Machine-learning estimates, not calculations

Calculations on a film of hexagonal YGa2(0001) on zinc-blende beryllium telluride (111)A with estimated r2SCAN+rVV10 (remark: this method failed a lab check: work of separation) yield an interfacial work of separation of 2.33 J/m2.
With estimated r2SCAN+rVV10, we obtain for a film of antimony(0001) on TiAl-terminated Ti3AlN(001) (remark: this method has passed no lab check, and failed one on pairs that react) an interfacial work of separation of 1.64 J/m2.
Calculations on a film of C49 zirconium disilicide (021) on cubic hafnium carbide (100) with estimated r2SCAN+rVV10 yield an interfacial work of separation of 2.16 J/m2.
Calculations on a film of cubic LaRh2(110) on tetragonal germanium dioxide (100) with estimated r2SCAN+rVV10 (remark: this method failed a lab check: work of separation) yield an interfacial work of separation of 2.03 J/m2.